Machine-learning estimates, not calculations

{"compound": "P213 CoSi(110) on Pm-3m RbCaF3(110)", "method": "estimated r²SCAN+rVV10", "remark": "this method failed a lab check: work of separation", "interfacial work of separation [J m⁻²]": 0.9}
{"compound": "Cu(111)/trigonal Pr2O3(0001) junction", "method": "estimated r²SCAN+rVV10", "remark": "this method failed a lab check: work of separation", "interfacial work of separation [J m⁻²]": 1.1}
{"compound": "Pm-3n Nb3Te(100) on Pnma TiSi(001)", "method": "estimated r²SCAN+rVV10", "interfacial work of separation [J m⁻²]": 3.3}
{"compound": "Pb(111) on Ti-ended PbTiO3(100) (tetragonal perovskite structure)", "method": "estimated r²SCAN+rVV10", "remark": "this method failed a lab check: a work of adhesion's change between two substrates", "interfacial work of separation [J m⁻²]": 0.5}
{"compound": "Ag(111)–Mo2N(100) (anti-anatase structure) interface", "method": "estimated r²SCAN+rVV10", "remark": "this method has passed no lab check, and failed one on pairs that react", "interfacial work of separation [J m⁻²]": 2.3}
{"compound": "P63/mmc La(0001) on Pnma NiGe(101)", "method": "estimated r²SCAN+rVV10", "interfacial work of separation [J m⁻²]": 3}
{"compound": "Pt3Sn(111) on Mo2N(001) (anti-anatase structure)", "method": "estimated r²SCAN+rVV10", "remark": "this method has passed no lab check, and failed one on pairs that react", "interfacial work of separation [J m⁻²]": 3.2}
{"compound": "P63/mmc MoTe2(0001) on I41/amd GdVO4(110)", "method": "estimated r²SCAN+rVV10", "interfacial work of separation [J m⁻²]": 0.3}
{"compound": "Na(110) on SrVO3(110) (cubic perovskite structure)", "method": "estimated r²SCAN+rVV10", "remark": "this method has passed no lab check, and failed one on pairs that react", "interfacial work of separation [J m⁻²]": 0.9}
{"compound": "I41md NbAs(001) on Pm-3m TaIr3(100)", "method": "estimated r²SCAN+rVV10", "interfacial work of separation [J m⁻²]": 5.3}
{"compound": "F-43m VFeSb(100) on Pnma CaZrO3(010)", "method": "estimated r²SCAN+rVV10", "interfacial work of separation [J m⁻²]": 1.7}
{"compound": "δ-NbN(100)/hexagonal La(0001) junction", "method": "estimated r²SCAN+rVV10", "interfacial work of separation [J m⁻²]": 2.3}
{"compound": "DyH2(111)/CaSO4(100) junction", "method": "estimated r²SCAN+rVV10", "remark": "this method failed a lab check: work of separation", "interfacial work of separation [J m⁻²]": 0.8}
{"compound": "I4/mmm Ba3In2O6(001) on I-42m Cu2HgSiTe4(001)", "method": "estimated r²SCAN+rVV10", "interfacial work of separation [J m⁻²]": 0.7}
{"compound": "Mg2Si(111)/TiO2(100) [P4_2/mnm] junction", "method": "estimated r²SCAN+rVV10", "interfacial work of separation [J m⁻²]": 1}
{"compound": "Mo5Ge3(110)/NbP(001) junction", "method": "estimated r²SCAN+rVV10", "interfacial work of separation [J m⁻²]": 4.4}
{"compound": "Ta2N(0001)/Lu(0001) junction", "method": "estimated r²SCAN+rVV10", "interfacial work of separation [J m⁻²]": 3.9}
{"compound": "TiAl(101)/ferroelectric orthorhombic HfO2(100) junction", "method": "estimated r²SCAN+rVV10", "remark": "this method failed a lab check: work of separation", "interfacial work of separation [J m⁻²]": 2}
{"compound": "P63/mcm Hf5Si3(10-11) on Pm-3m NiAl(110)", "method": "estimated r²SCAN+rVV10", "interfacial work of separation [J m⁻²]": 3}
{"compound": "Cs2ZrCl6(110)/Lu2WO6(001) junction", "method": "estimated r²SCAN+rVV10", "interfacial work of separation [J m⁻²]": 0.6}
{"compound": "BaPd(111)/cubic TaN(100) junction", "method": "estimated r²SCAN+rVV10", "interfacial work of separation [J m⁻²]": 1.3}
{"compound": "PmPo(100)/ThP(100) junction", "method": "estimated r²SCAN+rVV10", "interfacial work of separation [J m⁻²]": 1}
{"compound": "Pm-3m HfRu(111) on P63/mmc Ti3AlC2(0001)", "method": "estimated r²SCAN+rVV10", "interfacial work of separation [J m⁻²]": 4.6}
{"compound": "Fe(110) on InTaO4(010) (wolframite structure)", "method": "estimated r²SCAN+rVV10", "remark": "this method failed a lab check: a work of adhesion's change between two substrates", "interfacial work of separation [J m⁻²]": 2}
{"compound": "R32 Ni3Se2(10-11) on P42/mnm MgSb2O6(100)", "method": "estimated r²SCAN+rVV10", "remark": "this method failed a lab check: work of separation", "interfacial work of separation [J m⁻²]": 0.7}
{"compound": "LaMg2(111)/MgPSe3(0001) junction", "method": "estimated r²SCAN+rVV10", "remark": "this method failed a lab check: work of separation", "interfacial work of separation [J m⁻²]": 2.3}
{"compound": "FeSi(100)/RuSe2(100) junction", "method": "estimated r²SCAN+rVV10", "interfacial work of separation [J m⁻²]": 2.7}
{"compound": "Cs2SnCl6(111)/KNdS2(0001) junction", "method": "estimated r²SCAN+rVV10", "interfacial work of separation [J m⁻²]": 0.3}
{"compound": "CuAu(101)–Mo2N(101) (anti-anatase structure) interface", "method": "estimated r²SCAN+rVV10", "remark": "this method has passed no lab check, and failed one on pairs that react", "interfacial work of separation [J m⁻²]": 2.7}
{"compound": "CuGaO2(01-12)/MgSe(100) junction", "method": "estimated r²SCAN+rVV10", "interfacial work of separation [J m⁻²]": 0.6}
{"compound": "TaAs2(20-1)/Ca4Bi2O(001) junction", "method": "estimated r²SCAN+rVV10", "remark": "this method failed a lab check: work of separation", "interfacial work of separation [J m⁻²]": 1}
{"compound": "Ba(110) on Y-ended YB2(0001) (aluminium diboride structure)", "method": "estimated r²SCAN+rVV10", "remark": "this method has passed no lab check, and failed one on pairs that react", "interfacial work of separation [J m⁻²]": 1.1}